Sn3W(VS4)6 (R3), at 300 K by ML-r²SCAN → Λ_median of heat-carrying phonons 28.9 nm
C12H10CdNb2O4 (#98) by ML-r2SCAN+rVV10 → electron eff. mass (ab plane) 5.4 mₑ
Ge3H3KMnO6 (P213) by ML-r2SCAN+U+rVV10 and HSE06 → frequency of the strongest IR mode 1385 cm⁻¹
As2Pd3Sc3 (#47) by ML-r²SCAN → density of states at the Fermi level 0.373 per eV per atom